These calculated values have been blurred a little, so none is exact

monoclinic zirconium dioxide, pair made of interstitial hydrogen and interstitial fluorine (H_i–F_i) by approximate HSE06 hybrid DFT (remark: F_i–H_i can rearrange into a lower defect; F_i can rearrange into a lower defect) => E_bind for Fermi energy at the conduction band edge (isolated defects minus complex) -0.45 eV
monoclinic HfO2 (space group P21/c), Sr on Hf's site next to Y on Hf's site by approximate HSE06 hybrid DFT (remark: the host may rearrange around Sr_Hf–Y_Hf(0); the host may rearrange around Sr_Hf(+2); the host may rearrange around Y_Hf(+1)) => E_bind for Fermi level at the host's own trapped hole's level (isolated defects minus complex) -0.43 eV
3C-SiC (space group F-43m), Al on Si's site next to C on Si's site by approximate HSE06 hybrid DFT (remark: Al_Si(0) may not be converged) => E_bind for neutral pair from neutral constituents (isolated defects minus complex) 0.18 eV
CuAu-I ordered InGaAs2 (space group P-4m2), Te on As's site next to Zn on Ga's site, an ordered alloy by approximate HSE06 hybrid DFT => E_bind for neutral pair from neutral constituents (isolated defects minus complex) 0.87 eV
diamond cubic Si (space group Fd-3m), B on Si's site next to S on Si's site by approximate HSE06 hybrid DFT => E_bind for neutral pair from neutral constituents (isolated defects minus complex) 0.78 eV
zincblende GeSi, pair made of a germanium vacancy and arsenic on the silicon site (V_Ge–As_Si), ordered alloy phase by approximate HSE06 hybrid DFT (remark: As_Si–v_Ge(-2) can rearrange into a lower defect; v_Ge(-3) can rearrange into a lower defect) => E_bind for (As_Si-V_Ge)′′ formed from As_Si^• + V_Ge′′′ (isolated defects minus complex) 1.9 eV
cubic Sc2O3 (space group Ia-3), Si on Sc's site next to Zr on Sc's site by approximate HSE06 hybrid DFT => E_bind for Fermi energy at the conduction band edge (isolated defects minus complex) -0.1 eV
α-aluminum oxide, pair made of lanthanum on the aluminum site and carbon on the oxygen site (La_Al–C_O) by approximate HSE06 hybrid DFT (remark: C_O–La_Al(+6) may not be converged; C_O–La_Al(+4) may not be converged; the host may rearrange around C_O–La_Al(+4); the host may rearrange around C_O–La_Al(+6)) => charge-state transition level (6+/4+) referenced to the VBM 1.39 eV
α-quartz SiO2 (space group P3221), Al on Si's site next to interstitial H by approximate HSE06 hybrid DFT => E_bind for neutral pair from neutral constituents (isolated defects minus complex) 5.48 eV
hafnon (hafnium orthosilicate), pair made of a silicon vacancy and fluorine on the oxygen site (V_Si–F_O) by approximate HSE06 hybrid DFT (remark: the host may rearrange around F_O–v_Si(0); F_O–v_Si can rearrange into a lower defect) => charge-state transition level (0/3-) under the CBM 4.09 eV
HfZrO4 (HZO) (space group Pc, no. 7), pair made of titanium on the hafnium site and aluminum on the zirconium site (Ti_Hf–Al_Zr), ordered alloy phase by approximate HSE06 hybrid DFT => charge-state transition level (-/2-) referenced to the VBM 3.51 eV
GaN (gallium(III) nitride), germanium interstitial migration, q=+2 by approximate r2SCAN meta-GGA => 2D migration barrier in the (0 0 1) plane 0.75 eV
MgO (magnesia), pair made of interstitial hydrogen and a magnesium vacancy (H_i–V_Mg) by approximate HSE06 hybrid DFT => E_bind for (V_Mg-H_i)^× formed from V_Mg′ + H_i^• (isolated defects minus complex) 2.46 eV
2H-molybdenum disulphide, pair made of a sulfur vacancy and phosphorus on the sulfur site (V_S–P_S) by approximate HSE06 hybrid DFT => E_bind for (P_S-V_S)′ formed from P_S′ + V_S^× (isolated defects minus complex) 0.36 eV
InP (indium(III) phosphide), pair made of silicon on the indium site and cadmium on the indium site (Si_In–Cd_In) by approximate HSE06 hybrid DFT => E_bind for Fermi energy at the valence band edge (isolated defects minus complex) 0.27 eV